Approximate values from a learned model for known or invented materials

crystal & space group & functional & best-axis ρλ [×10⁻¹⁶ Ω m²] \\
\hline
CaPRh3Sn & #187 & ML-r2SCAN & 7.7 \\
Ag3La2Rh4Si & #115 & ML-r2SCAN & 18.1 \\
Ba2Mg3Y3 & #71 & ML-r2SCAN & 21.8 \\
Al2Mo2Sr3 & #71 & ML-r2SCAN & 14.0 \\
Cr6IrRh5 & #71 & ML-r2SCAN & 7.4 \\
As2La4PSb & #10 & ML-r2SCAN+rVV10 & 327 \\
NNp & #166 & ML-r2SCAN & 16.5 \\
CGaNbSc & #186 & ML-r2SCAN & 14.3 \\